Within ML-r2SCAN+SOC, K₆US₆ (R-3m) is found to have a valence spin splitting of 0.00 meV.
PbTiO₄ (I4₁md) was studied in ML-r2SCAN, where its largest shear thickness coupling k2 equals 0.5 %.
C₁₅H₁₃NO₇S (P-1) was studied in ML-r2SCAN+rVV10, where its predicted least direct gap equals 2.32 eV.
Within ML-r2SCAN, Rb₂TlBiF₆ (R3) is found to have a r2SCAN gap without the coupling of 4.42 eV.